Surrogate-model predictions

hexagonal BN, Mg_B–Nb_B pair; ML-estimated hybrid DFT (HSE06); binding energy (positive if they attract) (Mg_B(-1) + Nb_B(0) → Mg_B–Nb_B(-1)) 0.88 eV